Estimated by a model fitted to DFT

alpha-Al2O3 (R-3c), 1NN complex of Si substituting for Al with Be at a site normally held by Al; estimated HSE06; defect-pair binding energy for Be_Al(-1) + Si_Al(+1) → Be_Al–Si_Al(0): 0.64 eV